Learned estimates of DFT results (not simulated directly).

When V_Sc^× in IrSc3 (Pm-3n) (Sc-rich limit) is calculated with ML-r²SCAN, the formation energy is 1.45 eV.

When V_O^× in Ba3IrO6 (Fm-3m) (O-rich limit) is calculated with ML-r²SCAN, the formation energy is 2.90 eV.

We ran ML-r²SCAN on V_O^× in FeO16Zr7 (Amm2) (O-rich limit) and found that its formation energy is 1.47 eV.

We ran ML-r²SCAN on a neutral Ga vacancy in Ga2CdSi2S5 (C2221) (Ga-rich) and found that its formation energy is 1.25 eV.

We ran ML-r²SCAN on V_O^× in Bi2La2O12Ti3 (Pc) (O-rich limit) and found that its formation energy is 4.12 eV.

We ran ML-r²SCAN on v_N^× in N6Nb3V (Pmc21) (N-rich limit) and found that its formation energy is 0.39 eV.

When V_Fe^× in AuFe2Sc5 (I4/mcm) (Fe-rich limit) is calculated with ML-r²SCAN, the formation energy is 0.87 eV.

We ran ML-r²SCAN on V_As^× in As3MnU2 (Immm) (As-rich limit) and found that its formation energy is 2.81 eV.

When V_Se^× in AuInSe2 (I-42m) (Se-rich limit) is calculated with ML-r²SCAN, the formation energy is 2.13 eV.

We ran ML-r2SCAN+rVV10 on V_S^× in KPtS3Sc (Cmcm) (S-rich limit) and found that its formation energy is 1.94 eV.

When V_O^× in Ba2Mg5MnO9 (Imma) (O-rich limit) is calculated with ML-r²SCAN, the formation energy is 3.92 eV.

We ran ML-r²SCAN on V_P^× in Ba16N8O24P7Ta (Cm) (P-rich limit) and found that its formation energy is 8.14 eV.

We ran ML-r²SCAN on V_N^× in LiN4Si2Ta (P63/mmc) (N-rich limit) and found that its formation energy is 4.09 eV.

When V_O^× in AsCs2KO4 (P21/m) (O-rich limit) is calculated with ML-r2SCAN+U, the formation energy is 3.05 eV.

When a neutral N vacancy in Sr3Al3N5 (P-1) (N-rich) is calculated with ML-r²SCAN, the formation energy is 4.32 eV.

We ran ML-r²SCAN on V_Hf^× in Hf2InSi2 (P4/mbm) (Hf-rich limit) and found that its formation energy is 1.66 eV.

We ran ML-r²SCAN on V_N^× in MoN4Sr3 (Pmn21) (N-rich limit) and found that its formation energy is 3.01 eV.

When a neutral O vacancy in Ag2MnGeO4 (Pc) (O-rich) is calculated with ML-r2SCAN+U, the formation energy is 3.03 eV.

We ran ML-r²SCAN on V_Ru^× in C3Ru6Te2 (C2/m) (Ru-rich limit) and found that its formation energy is 0.54 eV.

We ran ML-r²SCAN on a neutral Cr vacancy in Ce2MnCrS6 (P-1) (Cr-rich) and found that its formation energy is 3.38 eV.

When a neutral O vacancy in Cr2SeMoO8 (P-1) (O-rich) is calculated with ML-GGA-PBEsol, the formation energy is 2.17 eV.

We ran ML-r2SCAN+rVV10 on V_O^× in CuLiO4PRb (P32) (O-rich limit) and found that its formation energy is 4.49 eV.

We ran ML-r2SCAN+rVV10 on V_Se^× in Cs4HfSe4 (P42/nmc) (Se-rich limit) and found that its formation energy is 4.61 eV.

We ran ML-r²SCAN on a neutral N vacancy in SrNd2CN4 (Immm) (N-rich) and found that its formation energy is 2.47 eV.

We ran ML-r²SCAN on V_La^× in LaMgRh2 (P63/mmc) (La-rich limit) and found that its formation energy is 4.02 eV.

When V_Zr^× in Al3Cu9Ge12Zr2 (Imm2) (Zr-rich limit) is calculated with ML-r²SCAN, the formation energy is 2.23 eV.

We ran ML-r²SCAN on a neutral N vacancy in MgAl3SnN5 (I-4) (N-rich) and found that its formation energy is 3.67 eV.

When V_Hg^× in Au2Cd3CuHgIn (P63/mmc) (Hg-rich limit) is calculated with ML-r²SCAN, the formation energy is 0.40 eV.

When V_Ba^× in Ba2H4Mn (Pnma) (Ba-rich limit) is calculated with ML-r2SCAN+rVV10, the formation energy is 2.57 eV.

When a neutral Te vacancy in Fr2SnTe3 (Imm2) (Te-rich) is calculated with ML-r2SCAN+rVV10, the formation energy is 0.95 eV.

When V_Pd^× in LaNi2Pd2 (P4/nmm) (Pd-rich limit) is calculated with ML-r²SCAN, the formation energy is 1.08 eV.

When a neutral Sc vacancy in Sc5C (R-3m) (Sc-rich) is calculated with ML-r²SCAN, the formation energy is 2.30 eV.